Machine-learned estimates follow: all values approximate what the named method would give, and none is a calculation or measurement. Some random noise has been added.

In the case of Si substituting for As and Ru occupying one B site on neighbouring sites in zinc-blende BAs, the pair stabilization energy (energy saved by combining two neutral defects into a neutral complex) from ML-HSE06 is 0.55 eV.
For an overlayer of In(101) on B-ended VB2(0001) (aluminium diboride structure) with a sheet density of 4.3e14 Cl atoms per cm² at the buried interface (remark: not checked against measurements), we find the ML-r2SCAN interfacial work of separation to be 0.72 J/m2.
Based on ML-HSE06, the defect binding energy (pair and separate parts all uncharged, positive means bound) for the H adatom and an added Na atom on top of the layer on neighbouring sites in monolayer MoS2 is estimated at about 1.3 eV.
The ML-r2SCAN+rVV10 functional places the relaxed work of adhesion for TiN(001) on TiO2-ended SrTiO3(001) (cubic perovskite structure) with Cl at 0.12 monolayer coverage trapped beneath the film (remark: this method failed a lab check: a work of adhesion's change between two substrates) at about 0.50 J/m2.
When interstitial W at the interface between Er3Si5 (AlB2 type with ordered vacancies) and Ge(001) (remark: an idealized interface) is treated with ML-r2SCAN, the segregation energy per dopant atom is -2.9 eV.
For the amorphous Hf0.7Ga0.3O1.85/SiGe3(001) interface with substitutional Bi (remark: an idealized interface; a learned potential made the glass), the segregation energy (dopant energy at the best interface site minus that inside the semiconductor) expected from ML-r2SCAN is -0.6 eV.
ML-r2SCAN predicts the segregation energy (best interface site versus semiconductor bulk, negative values favour pile-up) for an extra Zn atom between lattice sites at the plane of contact between Cd and Si(001) (remark: an idealized interface) to be -1.7 eV.
